Rough figures, taken from calculations and perturbed at random

monoclinic HfO₂ [P2₁/c, no. 14], Mg at the Hf position complexed with Sn at the Hf position; approximate HSE (remark: the host may rearrange around Mg_Hf–Sn_Hf(+2); the host may rearrange around Mg_Hf(+2)); pair binding energy (energy released on pairing) for Fermi level at the host's own trapped hole's level 0.51 eV
4H-SiC [P63mc], Ge on Si's site next to Si on C's site; approximate HSE (remark: Ge_Si–Si_C(+1) can rearrange into a lower defect); pair binding energy (energy released on pairing) for (Ge_Si-Si_C)⁺¹ from Ge_Si⁰ + Si_C⁺¹ 0.24 eV